Wherever a method is named below, the value is a machine-learned estimate of what it would give, not a calculation or measurement. Some random noise has been added.

The ML-estimated HSE06 prediction for the binding energy (drop in energy from two distant neutral defects to one neutral pair) of the S monovacancy and the Cd-on-Zn substitution side by side in ZnS is 1.48 eV.
The ML-estimated HSE06 prediction for the neutral-state binding energy of substitutional W on the Mo site and a single Ag interstitial on neighbouring sites in bulk 2H-MoS2 is about 0.99 eV.
ML-estimated HSE06 | N occupying one O site and As occupying one O site in adjacent positions in the ZrO2 (P21/c) lattice (remark: all defects neutral) | pair binding energy | 0.4 eV
For a pair of adjacent defects in bulk 2H-WSe2 comprising Sr at a site normally held by W and the Ru-on-W substitution, we find the ML-estimated HSE06 neutral-state binding energy to be 0.9 eV.
Evaluating the binding energy (cost of moving the two defects far apart, all species neutral) for B on the W sublattice directly beside an extra Pt atom between lattice sites in bulk 2H-WSe2 with ML-estimated HSE06 gives about 3.53 eV.
Q: What is the ML-estimated HSE06 association energy (energy released on pairing, with all species neutral) for zinc-blende GaAs with the Pt interstitial sitting right next to Ba at a site normally held by Ga? A: about 1.81 eV.
